Estimated by a model fitted to DFT

{"formula": "monoclinic HfO2", "sg": "P2_1/c", "case": "Ti on the Hf site next to Re on the Hf site", "xc": "ML-estimated HSE06", "complex binding energy for Fermi energy at mid-gap (> 0 is attractive) [eV]": 0.07}
{"formula": "zinc-blende SiC", "case": "Pd on the Si site next to Ni on the Si site", "xc": "surrogate HSE06", "complex binding energy for (Ni_{Si}-Pd_{Si})[2-] from Ni_{Si}[-] + Pd_{Si}[-] (> 0 is attractive) [eV]": -0.05}
{"formula": "monoclinic ZrO2", "sg": "P21/c", "case": "In on Zr's site next to Y on Zr's site", "xc": "ML-HSE06", "complex binding energy for Fermi energy at the conduction band edge (> 0 is attractive) [eV]": -0.12}
{"formula": "wurtzite GaN", "sg": "P63mc", "case": "P on Ga's site next to a vacancy of N", "xc": "ML-estimated HSE06", "complex binding energy for neutral pair from neutral constituents (> 0 is attractive) [eV]": 1.98}